a-Fe61Na18Si21; ML-DFT (r2SCAN) (remark: a learned potential made the glass); density 5.13 g/cm³